# Predictions of a model fitted to DFT for possibly hypothetical materials

Formula & Symmetry & Functional & Separation of the two highest valence bands in the VBM spin channel [eV] \\
\hline
LaEuIrH$_6$ & F$\bar{4}$3m, no. 216 & ML-r²SCAN & 0.000 \\
GdScTi$_2$Mo$_2$Se$_4$O$_{18}$ & P$\bar{1}$, no. 2 & ML-r2SCAN+U & 0.048 \\
Ni$_2$InAlO$_5$ & Pmma, no. 51 & ML-r2SCAN+U & 0.011 \\
caesium copper trichloride (CsCuCl$_3$) & P2$_1$/c, no. 14 & ML-r2SCAN+rVV10 & 0.002 \\
Sr$_3$BaNp$_2$N$_6$ & C2/m, no. 12 & ML-r²SCAN & 0.114 \\
Dy$_4$Mg$_4$VCrPd$_{16}$ & P$\bar{1}$, no. 2 & ML-r2SCAN+U & 0.042 \\
sodium manganese orthophosphate (NaMnPO$_4$) & Pnma, no. 62 & ML-r2SCAN+U & 0.007 \\
Rb2BaNiF6 & Fm-3m & ML-r2SCAN+U & 0.000 \\